Output of a DFT surrogate for possibly hypothetical materials

ScNiFe4Ga2 in P4/mmm by ML-r2SCAN meta-GGA -> rms Fermi velocity ⟨v_F²⟩^(1/2) 3.50 ×10⁵ m/s
Sr6NiP8Rh in P3 by ML-r2SCAN meta-GGA -> rms Fermi velocity ⟨v_F²⟩^(1/2) 2.09 ×10⁵ m/s
CaLu2Cu2SnTe8 in Cmcm by ML-r2SCAN+rVV10 -> rms Fermi velocity ⟨v_F²⟩^(1/2) 3.43 ×10⁵ m/s
La2Ni8RhMg in Cmmm by ML-r2SCAN meta-GGA -> rms Fermi velocity ⟨v_F²⟩^(1/2) 2.67 ×10⁵ m/s